- In4Ir7As6 (Im-3m): ML-DFT (r2SCAN) electrical resistivity at 300 K 94 μΩ·cm
- Ni3W2O8(TeO3) (C2/m): ML-r²SCAN+U (remark: without LO-TO splitting) highest optical phonon frequency at Γ 965 cm-1